| Crystal | Symmetry | System | Functional | Result |
|---|---|---|---|---|
| CoSi6TmZr6 | C2/c | (11-1)-oriented surface | ML-r2SCAN | adsorption energy of C by r2SCAN 1.3 eV |
| Nd2(C4H4O4)2(C2O4)·2H2O | P-1 | - | ML-r2SCAN+rVV10 | shear modulus 16 GPa |